Machine-learning estimates for materials that may not exist (not simulated directly).

At the ML-r2SCAN level, a (20-1) slab of Mg5SeS4 [C2/m] shows an ionization potential (IP) of 5.65 eV.
At the ML-r2SCAN+rVV10 level, a (101) slab of Fr2LiAlAs2 [Ibam] shows an ionization potential (IP) of 3.03 eV.
At the ML-r2SCAN level, a (110) slab of HfVRhAl [F-43m] shows an ionization potential (IP) of 4.12 eV.
At the ML-r2SCAN level, the (100) surface of RbKGa2F8 [I-4] shows an ionization potential (IP) of 8.97 eV.